Machine-learning estimates, not calculations

ML-HSE06 predicts that a substitutional sulfur impurity at the oxygen site neighboring a substitutional scandium impurity at the zinc site in zincite (zinc(II) oxide) has a binding energy (positive if they attract) (Fermi level at the valence band's top) of -0.38 eV.